compound & symmetry & case & method & remark & result \\
\hline
Mg$_{4}$Mn$_{3}$OF$_{18}$ & P4$_{2}$/nmc & - & ML-r2SCAN+U & - & estimated band-gap energy 2.1 eV \\
Th$_{3}$Fe$_{2}$Si$_{7}$ & Cmmm & - & ML-r²SCAN & - & estimated band-gap energy 0.0 eV \\
InGeSiP & Pmm2 & - & ML-r2SCAN+rVV10 & - & static dielectric constant 14 \\
Y$_{4}$Sc$_{5}$CuMo$_{2}$C$_{4}$ & P6$_{3}$/mmc & - & ML-r²SCAN & - & bulk resistivity at room temperature 132 μΩ-cm \\
Cs$_{2}$MoBr$_{2}$Cl$_{4}$ & I4/mmm & - & ML-r2SCAN+rVV10 & - & effective hole mass 4 m_e \\
two-layer Cr$_{3}$Se$_{4}$ slab & - & - & ML-r2SCAN+rVV10 & this method failed a lab check & separation work 0.37 J/m2 \\
ScHf2Al3 & Imm2 & (001) surface & ML-RPBE & - & ΔE_H (RPBE) -0.5 eV \\
AgInHfO$_{4}$ & P4$_{1}$22 & - & ML-G0W0 with spin-orbit coupling & - & estimated band-gap energy 3.0 eV \\
Mg$_{2}$Al$_{8}$Zn$_{3}$S$_{17}$ & Imm2 & - & ML-r²SCAN & - & ΔE$_{f}$ -1.3 eV atom⁻¹ \\
tin dioxide (SnO$_{2}$) & P$\bar{3}$m1 & (0001)-oriented surface & ML-r²SCAN & - & VBM depth below vacuum 8.9 eV \\
In$_{4}$SnGeSb$_{4}$ & R3m & - & ML-r2SCAN+rVV10 & - & ΔE$_{f}$ -0.1 eV atom⁻¹ \\
CaCr$_{2}$F$_{10}$ & C2 & - & ML-r2SCAN+U & - & ΔE$_{f}$ -3.0 eV atom⁻¹ \\